Crystal	Symmetry	Case	Functional	Remark	Result
ordered AgGaSe₁.₅S₀.₅	C2	F(Se)	ML-DD-RSH-CAM	further charges may be stable	acceptor ionization energy (0/-) 1.8 eV
Na3AlSb2	Ibam	(211) surface	ML-r2SCAN+rVV10	-	specific surface energy 0.5 J/m²
Ge₃₇Si₁₆Te₁₉Se₂₈ glass	-	-	ML-r2SCAN with HSE06's shift	a learned potential made the glass; this method failed a lab check	estimated band gap energy by the Tauc method 0.8 eV
PtPd5P	P4/mmm	(111) surface	ML-r²SCAN	-	E_vac − EF 5.0 eV
WNi₂Ga₂Ti₈Ta₆(01-18)	R-3m	-	ML-r²SCAN	-	adsorption energy E_ads of H at the r2SCAN level -1.2 eV
NbIr₃(100)/rhombohedral GeTe(11-20) interface	-	-	ML-r2SCAN+rVV10	this method failed a lab check	W_sep 3.3 J/m²
Ti4InAlN2	I-43m	-	ML-r²SCAN	-	shear modulus μ 102 GPa
SrNa₄As₂	R-3m	-	ML-r²SCAN	-	effective hole mass 1.0 mₑ
single-layer MoSSe (Se side down)/Cu₃Au(111)	-	-	ML-r2SCAN+rVV10 with HSE06 band edges	this method failed a lab check	n-type SBH 0.8 eV
amorphous Sn46In27Ga27 oxide	-	-	ML-r2SCAN+rVV10	a learned potential made the glass	mass density 6.4 g/cm3
BeAg₂SiSe₄	I-4	at T = 300 K	ML-r²SCAN	-	lattice thermal conductivity κ_pure of isotopically pure material 0.8 W/m-K
amorphous Pb38Bi30Te23Ti9 oxide	-	-	ML-r²SCAN	a learned potential made the glass	static dielectric constant 22
Rb₂SiSe₄	C2/m	-	ML-HSE	-	estimated band gap 2.8 eV
Ga₉Ca₅	R-3m	-	ML-r²SCAN	-	resistivity ρ at 300 K 35 uOhm cm
Zn₂Ni₂Ca₃P₄	P-3m1	-	ML-r²SCAN	-	plasma frequency 3.4 eV
Fe₆₆Nb₁₁B₂₃ glass	-	-	ML-r²SCAN	a learned potential made the glass	mass density 7.5 g/cm3